| Crystal | Space group | Method | Result |
|---|---|---|---|
| YIr3 | Pm-3m, No. 221 | ML-r2SCAN | vibrational free energy (1000 K) -458 meV/atom |
| Ba3Ag2Al4 | C2/m, No. 12 | ML-r2SCAN | unscreened plasma energy of free electrons 2.65 eV |